A fitted model's guesses for possibly hypothetical materials (not first-principles results)

Within ML-DFT-HSE06, the O vacancy in AgCu(SO4)2 (R-3) (remark: further charges may be stable) is found to have an acceptor ionization energy (0/-) of 1.33 eV. melt-quenched amorphous (HfO2)0.582(La2O3)0.255(Ta2O5)0.163 was studied in ML-DFT-r2SCAN (remark: a learned potential made the glass), where its static relative permittivity ε_r equals 21.2. Within ML-DFT-r2SCAN, Sc5AsCl8 (C2/m) is found to have an estimated electronic band gap of 0.00 eV. (Ce,Zr)O_x-inserted amorphous SiO2/HfO2 (inserted cations: 75% Ce, 25% Zr) was studied in ML-DFT-r2SCAN (remark: a learned potential made the glass; this method failed a lab check; the HfO2 is largely crystalline), where its threshold voltage shift equals -0.440 V.